# Neural-network predictions for materials that may not exist

Li3SbO4 [No. 139] / ML-r2SCAN / r2SCAN Eg w/o SOC: 3.15 eV
Al8Sb7N [C2] / ML-r2SCAN / max. thickness-shear k²: 0.7 %